Surrogate-model predictions

When the VB<sub>2</sub> (10-12) [P6/mmm]/Ti<sub>4</sub>O<sub>5</sub> (001) [I4/m] interface is calculated with ML-estimated r²SCAN+rVV10, the work of separation is 3 J/m².

We ran ML-estimated r²SCAN+rVV10 on the ScTe (10-13) [P6<sub>3</sub>/mmc]/ThNi<sub>2</sub> (0001) [P6/mmm] interface and found that its work of separation is 2.9 J/m².

When the Ru (0001) [P6<sub>3</sub>/mmc]/GaAs (110) [F-43m] interface is calculated with ML-estimated r²SCAN+rVV10 (remark: this method failed a lab check: work of separation), the work of separation is 2.5 J/m².

When the NiTe<sub>2</sub> (0001) [P-3m1]/ScSe (100) [Fm-3m] interface is calculated with ML-estimated r²SCAN+rVV10, the work of separation is 1 J/m².

We ran ML-estimated r²SCAN+rVV10 on Cmcm HfSi2(010) on Pm-3m TlCl(110) (remark: this method failed a lab check: work of separation) and found that its work of separation is 1.2 J/m².

We ran ML-estimated r²SCAN+rVV10 on the HoTl (111) [Pm-3m]/Ni<sub>3</sub>C (10-14) [R-3c] interface and found that its work of separation is 3.5 J/m².

When the ZrGe (110) [Pnma]/BaSrTi<sub>2</sub>O<sub>6</sub> (100) [I4mm] [perovskite (110)] interface is calculated with ML-estimated r²SCAN+rVV10 (remark: this method failed a lab check: work of separation), the work of separation is 2 J/m².

We ran ML-estimated r²SCAN+rVV10 on P-3m1 NiTe2(0001) on Fddd TiGe2(010) and found that its work of separation is 0.9 J/m².

We ran ML-estimated r²SCAN+rVV10 on P4/mmm FeNi(001) on P63/mmc Zn(0001) and found that its work of separation is 2.9 J/m².

When Fd-3m LaNi2(111) on P-3m1 BaMg2P2(0001) is calculated with ML-estimated r²SCAN+rVV10 (remark: this method failed a lab check: work of separation), the work of separation is 1.3 J/m².

We ran ML-estimated r²SCAN+rVV10 on the LaBi (100) [Fm-3m]/Ca<sub>2</sub>SnO<sub>4</sub> (101) [Pbam] interface (remark: this method failed a lab check: work of separation) and found that its work of separation is 0.9 J/m².

When the PtAl (110) [P2<sub>1</sub>3]/ZnS (110) [F-43m] interface is calculated with ML-estimated r²SCAN+rVV10 (remark: this method failed a lab check: work of separation), the work of separation is 1.3 J/m².

When Pnnm CaBr2(010) on P-4m2 CdZnTe2(100) [zincblende (110)] is calculated with ML-estimated r²SCAN+rVV10, the work of separation is 0.6 J/m².

We ran ML-estimated r²SCAN+rVV10 on Cmcm BaPd(010) on Pm-3m RuAl(100) and found that its work of separation is 2.2 J/m².

When the Sb (0001) [R-3m]/KLuS<sub>2</sub> (10-14) [R-3m] interface is calculated with ML-estimated r²SCAN+rVV10 (remark: this method failed a lab check: work of separation), the work of separation is 0.4 J/m².

When the GdSb (100) [Fm-3m]/LaYO<sub>3</sub> (100) [Pnma] interface is calculated with ML-estimated r²SCAN+rVV10 (remark: this method failed a lab check: work of separation), the work of separation is 1.3 J/m².

When P63/mmc Mg(0001) on Pm-3m CsCl(100) is calculated with ML-estimated r²SCAN+rVV10 (remark: this method failed a lab check: work of separation), the work of separation is 0.3 J/m².

When the Rh (100) [Fm-3m]/ZnIn<sub>2</sub>Te<sub>4</sub> (001) [I-4] interface is calculated with ML-estimated r²SCAN+rVV10 (remark: this method failed a lab check: work of separation), the work of separation is 2.7 J/m².

We ran ML-estimated r²SCAN+rVV10 on the Ti<sub>2</sub>GaN (0001) [P6<sub>3</sub>/mmc]/Ti<sub>2</sub>AlC (0001) [P6<sub>3</sub>/mmc] interface and found that its work of separation is 4.9 J/m².

We ran ML-estimated r²SCAN+rVV10 on the Nb<sub>2</sub>AlC (10-10) [P6<sub>3</sub>/mmc]/LuPd (110) [Pm-3m] interface and found that its work of separation is 2.1 J/m².

We ran ML-estimated r²SCAN+rVV10 on the Nb<sub>6</sub>C<sub>5</sub> (021) [C2/m]/Au (110) [Fm-3m] interface and found that its work of separation is 2.8 J/m².

We ran ML-estimated r²SCAN+rVV10 on the Mg (0001) [P6<sub>3</sub>/mmc]/Ge (100) [Fd-3m] interface (remark: this method failed a lab check: work of separation) and found that its work of separation is 1.5 J/m².

We ran ML-estimated r²SCAN+rVV10 on Pm-3m Ni3Si(100) on Pm-3m CoAl(100) and found that its work of separation is 5.1 J/m².

When the Nb<sub>2</sub>Se<sub>3</sub> (10-1) [P2<sub>1</sub>/m]/PrMg (111) [Pm-3m] interface is calculated with ML-estimated r²SCAN+rVV10, the work of separation is 1.6 J/m².